Estimated by a model fitted to DFT

| compound | theory | remark | work of separation [J m⁻²] |
|---|---|---|---|
| film of Sn (100) on CeO2 (110) | ML-estimated r²SCAN+rVV10 | this method failed a lab check: a work of adhesion's change between two substrates | 1.03 |
| P-3m1 PtSe2(0001) on R3c ZnSnO3(11-20) | ML-estimated r²SCAN+rVV10 | this method failed a lab check: work of separation | 0.35 |
| NaTmS2 (0001)/Au2O3 (100) junction | ML-estimated r²SCAN+rVV10 | - | 1.79 |
| DyH2 (110)/SnO (001) junction | ML-estimated r²SCAN+rVV10 | this method failed a lab check: work of separation | 0.53 |
| FeP2 (010)/AlGaAs2 (112) [zincblende (110)] junction | ML-estimated r²SCAN+rVV10 | - | 1.08 |
| Imma BaAg2(011) on Pbcn Mo2C(101) | ML-estimated r²SCAN+rVV10 | - | 1.96 |
| Ir (111)/NbTe4 (100) junction | ML-estimated r²SCAN+rVV10 | - | 1.59 |
| NdB6 (111)/SmRh (111) junction | ML-estimated r²SCAN+rVV10 | - | 2.72 |
| monoclinic MoO2 (10-1)/Li2CN2 (101) junction | ML-estimated r²SCAN+rVV10 | this method failed a lab check: work of separation | 0.96 |
| Fm-3m Pt(110) on R-3m BaSiF6(11-20) | ML-estimated r²SCAN+rVV10 | this method failed a lab check: work of separation | 0.42 |
| BaNiF6 (11-20)/SnSe (100) [Pnma] junction | ML-estimated r²SCAN+rVV10 | - | 0.79 |
| Ga (100)/TaP (101) junction | ML-estimated r²SCAN+rVV10 | - | 2.13 |